Estimates for ideal, clean interfaces

When tetragonal MnPt(110) on a monoclinic NdSe2(10-2) substrate is calculated with ML-estimated r2SCAN+rVV10 (remark: this method failed a lab check: work of separation), the ideal work of separation (W_sep) is 2 J/m^2.
We ran ML-estimated r2SCAN+rVV10 on hexagonal CdS(11-20) on a cubic PbSe(100) substrate and found that its ideal work of separation (W_sep) is 0.4 J/m^2.
When Li(110) on Sr-ended orthorhombic perovskite-structured SrZrO3(010) is calculated with ML-estimated r2SCAN+rVV10 (remark: this method failed a lab check: a work of adhesion's change between two substrates), the separation work is 0.9 J/m^2.
When Fd-3m ZrW2(111) on P63/mmc WS2(0001) is calculated with ML-estimated r2SCAN+rVV10 (remark: this method failed a lab check: work of separation), the ideal work of separation (W_sep) is 2 J/m^2.